# Neural-network predictions for materials that may not exist (not first-principles results)

[ML-r2SCAN+rVV10] film of PdGa(110) (P213) on TiC(100) (Fm-3m): work function difference (film minus the substrate) = 0.02 eV
[ML-r2SCAN+rVV10] film of Y2C(0001) (R-3m) on Fe2B(101) (I4/mcm): work function difference (film minus the substrate) = -0.30 eV
[ML-r2SCAN+rVV10] film of RuO2(110) (P42/mnm) on Ti3InN(100) (Pm-3m): work function difference (film minus the substrate) = 1.90 eV
[ML-r2SCAN+rVV10] film of Ir4Si5(001) (P21/m) on HfIr3(111) (Pm-3m): work function difference (film minus the substrate) = -0.38 eV
[ML-r2SCAN+rVV10] film of WSi2(101) (I4/mmm) on MoN(10-11) (P63mc), coincidence cell 4: work function difference (film minus the substrate) = 1.20 eV
[ML-r2SCAN+rVV10] film of YMg(110) (Pm-3m) on TiSi2(111) (Fddd): work function difference (film minus the substrate) = -0.81 eV
[ML-r2SCAN+rVV10] P-6m2 MoP(10-11) on I4/mcm Fe2B(211): work function difference (film minus the substrate) = -0.49 eV
[ML-r2SCAN+rVV10] film of Y5Si3(0001) (P63/mcm) on TaB(010) (Cmcm): work function difference (film minus the substrate) = -1.19 eV